Machine-learning estimates, not calculations

1. zinc-blende GaAs, Ti–Te defect pair (Ti<sub>Ga</sub>–Te<sub>As</sub>): estimated hybrid DFT (HSE06) (remark: shallow levels aren't counted) transition level above valence band (+2/+1) 0.21 eV
2. cubic Y<sub>2</sub>O<sub>3</sub> (space group Ia-3, cubic), Be–Hf defect pair (Be<sub>i</sub>–Hf<sub>Y</sub>): ML-hybrid DFT (HSE06) (remark: shallow levels aren't counted) transition level above valence band (+1/0) 5.1 eV
3. CuAu-type InGaAs<sub>2</sub>, Ta–Hf defect pair (Ta<sub>In</sub>–Hf<sub>In</sub>), alloy in an ordered configuration: ML-predicted hybrid DFT (HSE06) binding energy (positive if they attract) (Fermi level at the conduction band's bottom) 0.08 eV
4. 2H-WSe<sub>2</sub>, Ta–Nb defect pair (Ta<sub>W</sub>–Nb<sub>W</sub>): estimated hybrid DFT (HSE06) binding energy (positive if they attract) (Nb_W(-1) + Ta_W(-1) → Nb_W–Ta_W(-2)) -0.6 eV
5. BeO (space group P63mc), As migration by the vacancy mechanism, wurtzite, on Be's site, paired with a vacancy of Be, charge +1: estimated hybrid DFT (HSE06) migration barrier 2.71 eV
6. zinc-blende SiGe, Co–Sb defect pair (Co<sub>i</sub>–Sb<sub>Si</sub>), alloy in an ordered configuration: ML-hybrid DFT (HSE06) binding energy (positive if they attract) (between neutral defects) 0.19 eV
7. HfO2 (space group Pca21), In on Hf's site next to La on Hf's site: ML-estimated hybrid DFT (HSE06) (remark: shallow levels aren't counted) transition level above valence band (+1/0) 0.52 eV
8. 4H-SiC (space group P6<sub>3</sub>mc, hexagonal), Na–Si defect pair (Na<sub>i</sub>–Si<sub>C</sub>): ML-hybrid DFT (HSE06) binding energy (positive if they attract) (Si_C(0) + Na_i(+1) → Si_C–Na_i(+1)) 0.27 eV
9. alpha-quartz SiO<sub>2</sub>, Li–F defect pair (Li<sub>i</sub>–F<sub>O</sub>): ML-hybrid DFT (HSE06) binding energy (positive if they attract) (Fermi level at mid-gap) -0.82 eV
10. hexagonal GaN, H–Sb defect pair (H<sub>i</sub>–Sb<sub>Ga</sub>): ML-predicted hybrid DFT (HSE06) (remark: shallow levels aren't counted) transition level above valence band (+3/+1) 1.58 eV
11. corundum Al<sub>2</sub>O<sub>3</sub>, migration of the Sr<sub>Al</sub>–Vac<sub>Al</sub> pair, 4- charge state: ML-estimated DFT (r2SCAN) migration barrier 2.69 eV
12. beta-Si<sub>3</sub>N<sub>4</sub>, Li–H defect pair (Li<sub>i</sub>–H<sub>i</sub>): ML-estimated hybrid DFT (HSE06) binding energy (positive if they attract) (H_i(-1) + Li_i(+1) → H_i–Li_i(0)) 1.4 eV
13. InGaZnO<sub>4</sub> (indium gallium zinc oxide) (space group P2/m, monoclinic), Sn–Na defect pair (Sn<sub>In</sub>–Na<sub>Zn</sub>), alloy in an ordered configuration: ML-predicted hybrid DFT (HSE06) binding energy (positive if they attract) (Na_Zn(0) + Sn_In(+1) → Na_Zn–Sn_In(+1)) 0.11 eV
14. HfZrO<sub>4</sub> (hafnium zirconium oxide) (space group Pc, monoclinic), F–Ga defect pair (F<sub>i</sub>–Ga<sub>Hf</sub>), alloy in an ordered configuration: ML-hybrid DFT (HSE06) (remark: shallow levels aren't counted) transition level above valence band (0/-2) 1.58 eV
15. argutite (GeO<sub>2</sub>), Mn–Zn defect pair (Mn<sub>i</sub>–Zn<sub>Ge</sub>): estimated hybrid DFT (HSE06) (remark: shallow levels aren't counted) transition level above valence band (+1/0) 2.01 eV
16. beta-Ga2O3 (space group C2/m), In on Ga's site next to Zn on Ga's site: surrogate hybrid DFT (HSE06) (remark: shallow levels aren't counted) transition level below conduction band (+1/0) 3.53 eV
17. anatase (TiO<sub>2</sub>), Fe–Si defect pair (Fe<sub>i</sub>–Si<sub>O</sub>): estimated hybrid DFT (HSE06) (remark: shallow levels aren't counted) transition level above valence band (+8/+7) 1.92 eV
18. diamond (C), Be–P defect pair (Be<sub>i</sub>–P<sub>C</sub>): ML-hybrid DFT (HSE06) (remark: shallow levels aren't counted) transition level above valence band (+1/0) 4.14 eV
19. N2 O1 Si2 (space group Cmc2<sub>1</sub>, orthorhombic), Cr–Al defect pair (Cr<sub>i</sub>–Al<sub>Si</sub>): ML-hybrid DFT (HSE06) (remark: shallow levels aren't counted) transition level above valence band (0/-1) 4.56 eV
20. 2H-MoS2 (space group P63/mmc), Zr on Mo's site next to interstitial Cu: surrogate hybrid DFT (HSE06) binding energy (positive if they attract) (Zr_Mo(-2) + Cu_i(+1) → Zr_Mo–Cu_i(-1)) 0.99 eV
21. rutile SnO<sub>2</sub> (space group P4<sub>2</sub>/mnm, tetragonal), Ca–Br defect pair (Ca<sub>Sn</sub>–Br<sub>O</sub>): ML-predicted hybrid DFT (HSE06) binding energy (positive if they attract) (Br_O(+2) + Ca_Sn(+1) → Br_O–Ca_Sn(+3)) 2.64 eV
22. sphalerite ZnSe, C–La defect pair (C<sub>i</sub>–La<sub>Zn</sub>): ML-predicted hybrid DFT (HSE06) binding energy (positive if they attract) (La_Zn(+1) + C_i(0) → La_Zn–C_i(+1)) 0.39 eV
23. Si-I, pair made of a vanadium interstitial and a F interstitial: estimated hybrid DFT (HSE06) (remark: shallow levels aren't counted) transition level below conduction band (+1/0) 0.47 eV
24. CoSi2 (space group Fm-3m), Se migration by the vacancy mechanism, fluorite-type, on Co's site, paired with a vacancy of Co: ML-estimated DFT (r2SCAN) migration barrier 3.22 eV
25. 2H-WS<sub>2</sub>, Ca–Ba defect pair (Ca<sub>W</sub>–Ba<sub>W</sub>): estimated hybrid DFT (HSE06) binding energy (positive if they attract) (Fermi level at mid-gap) 0.99 eV
26. wurtzite ZnO (space group P6<sub>3</sub>mc, hexagonal), Re–Hf defect pair (Re<sub>Zn</sub>–Hf<sub>Zn</sub>): ML-predicted hybrid DFT (HSE06) binding energy (positive if they attract) (between neutral defects) -0.34 eV
27. bixbyite In2O3 (space group Ia-3), S on O's site next to interstitial O: ML-estimated hybrid DFT (HSE06) binding energy (positive if they attract) (between neutral defects) 0.95 eV
28. baddeleyite (ZrO<sub>2</sub>), pair made of a vanadium interstitial and a Ni interstitial: ML-predicted hybrid DFT (HSE06) binding energy (positive if they attract) (Ni_i(+1) + vanadium_i(+3) → Ni_i–vanadium_i(+4)) -0.43 eV
29. wurtzite AlN (space group P63mc), Y on Al's site next to interstitial Ni: ML-estimated hybrid DFT (HSE06) binding energy (positive if they attract) (Fermi level at the conduction band's bottom) 0.52 eV
30. La2O3 (space group P-3m1), As migration by the vacancy mechanism, hexagonal, on O's site, paired with a vacancy of O, charge -1: ML-predicted DFT (r2SCAN) migration barrier 2.86 eV
31. garnet Y<sub>3</sub>Al<sub>5</sub>O<sub>12</sub>, interstitial vanadium diffusion, 5+ charge state: surrogate DFT (r2SCAN) migration barrier 1.51 eV
32. cubic CeO<sub>2</sub>, vacancy–Nb defect pair (Vac<sub>O</sub>–Nb<sub>Ce</sub>): surrogate hybrid DFT (HSE06) binding energy (positive if they attract) (Nb_Ce(+1) + v_O(+2) → Nb_Ce–v_O(+3)) 0.31 eV